Neural-network predictions for known or invented materials.

[ML-r2SCAN meta-GGA] MnRu₄Si [P6̄m2]: predicted E_gap = 0.0 eV
[ML-r2SCAN meta-GGA] TlPb6BiNiSi6O21 [P-1]: predicted E_gap = 2.5 eV
[ML-r2SCAN+rVV10] amorphous (HfO₂)₀.₉₃₆(Sc₂O₃)₀.₀₆₄ (remark: a learned potential made the glass): mass per unit volume = 9.0 g/cm3
[ML-r2SCAN+rVV10 with HSE06 band edges] magnesium sulfide (100)/lead bromide (001) junction: valence band discontinuity ΔE_v (positive if higher in MgS) = 1.0 eV
[ML-r2SCAN+U] Ba₃NiTa₂O₉ [P3̄m1] (remark: without LO-TO splitting): highest-frequency Γ mode without LO–TO splitting = 821 cm^-1
[ML-r2SCAN meta-GGA] SmTiZr4GeNbO16 [P2221], temperature: 300: direction-averaged phonon thermal conductivity of the isotopically pure crystal at 300 K from the Boltzmann transport equation with r2SCAN = 1.6 W m⁻¹ K⁻¹
[ML-r2SCAN with hybrid band edges] molybdenum disulfide monolayer–amorphous Al₀.₈P₀.₂O₁.₇ interface (remark: a learned potential made the glass; this method failed a lab check): conduction-edge offset (Al₀.₈P₀.₂O₁.₇ relative to MoS₂) = 2.5 eV
[ML-r2SCAN meta-GGA] ErTa₁₃Zn₂Sn₃Rh₃ [P3̄m1]: formation energy per atom = -0.2 eV/atom